Machine-learning estimates, not calculations

surrogate HSE06 run on low quartz (silicon(IV) oxide), antimony–magnesium defect pair (Sb_{Si}–Mg_{Si}) finished: complex binding energy (Mg_{Si}^1+ + Sb_{Si}^1+ ⇌ (Mg_{Si}-Sb_{Si})^2+, positive means attraction) = 0.26 eV
estimated HSE06 run on 4H-carborundum [P63mc], gallium–chlorine defect pair (Ga_{C}–Cl_{C}) finished: complex binding energy (Cl_{C}^3+ + Ga_{C}^1- ⇌ (Cl_{C}-Ga_{C})^2+, positive means attraction) = 1.47 eV
estimated HSE06 run on 2H-tungsten(IV) selenide, oxygen–lithium defect pair (O_{Se}–Li_{W}) finished: complex binding energy (Fermi energy at the conduction band edge, positive means attraction) = 0.52 eV
ML-estimated HSE06 run on wurtzite ZnO [P63mc], La on Zn's site next to interstitial Cr finished: complex binding energy (neutral pair from neutral constituents, positive means attraction) = 0.18 eV
estimated HSE06 run on rhombohedral lanthanum aluminium oxide, tantalum–copper defect pair (Ta_{La}–Cu_{La}) finished: complex binding energy (Cu_{La}^2- + Ta_{La}^1- ⇌ (Cu_{La}-Ta_{La})^3-, positive means attraction) = 0.22 eV
surrogate HSE06 run on hafnium(IV) oxide [Pca21], beryllium–scandium defect pair (Be_{i}–Sc_{Hf}) finished: complex binding energy (Fermi level at the host's own trapped hole's level, positive means attraction) = 0.15 eV
estimated HSE06 run on sinoite (disilicon dinitride oxide), zirconium–oxygen defect pair (Zr_{Si}–O_{N}) finished: complex binding energy (O_{N}^1+ + Zr_{Si}^0 ⇌ (O_{N}-Zr_{Si})^1+, positive means attraction) = 0.77 eV
surrogate HSE06 run on β-trisilicon tetranitride, manganese–yttrium defect pair (Mn_{i}–Y_{Si}) finished: complex binding energy (neutral pair from neutral constituents, positive means attraction) = 3.36 eV
estimated HSE06 run on α-aluminum(III) oxide, vacancy–arsenic defect pair (V_{Al}–As_{O}) finished: complex binding energy (As_{O}^2+ + V_{Al}^2- ⇌ (As_{O}-V_{Al})^0, positive means attraction) = 5.48 eV
ML-predicted HSE06 run on diamond cubic Si [Fd-3m], Al on Si's site next to interstitial Cl finished: complex binding energy (Al_{Si}^1- + Cl_{i}^1+ ⇌ (Al_{Si}-Cl_{i})^0, positive means attraction) = 1 eV
estimated HSE06 run on quartz-type germanium(IV) oxide, sodium–magnesium defect pair (Na_{i}–Mg_{Ge}) finished: complex binding energy (Mg_{Ge}^0 + Na_{i}^1+ ⇌ (Mg_{Ge}-Na_{i})^1+, positive means attraction) = 0.84 eV
ML-estimated HSE06 run on rutile titanium(IV) oxide, silicon–manganese defect pair (Si_{Ti}–Mn_{Ti}) finished: complex binding energy (Mn_{Ti}^1+ + Si_{Ti}^0 ⇌ (Mn_{Ti}-Si_{Ti})^1+, positive means attraction) = 0.12 eV
estimated HSE06 run on zinc blende gallium monoarsenide [F-43m], iron–selenium defect pair (Fe_{i}–Se_{As}) finished: complex binding energy (Se_{As}^1+ + Fe_{i}^1+ ⇌ (Se_{As}-Fe_{i})^2+, positive means attraction) = -0.37 eV
ML-predicted HSE06 run on fluorite calcium difluoride, nitrogen–manganese defect pair (N_{i}–Mn_{i}) finished: complex binding energy (neutral pair from neutral constituents, positive means attraction) = 3.22 eV
ML-HSE06 run on beta-Ga2O3 [C2/m], Mo on Ga's site next to interstitial H finished: complex binding energy (Mo_{Ga}^1+ + H_{i}^1+ ⇌ (Mo_{Ga}-H_{i})^2+, positive means attraction) = -0.32 eV
ML-estimated HSE06 run on h-boron nitride, cadmium–aluminum defect pair (Cd_{B}–Al_{B}) finished: complex binding energy (neutral pair from neutral constituents, positive means attraction) = 0.43 eV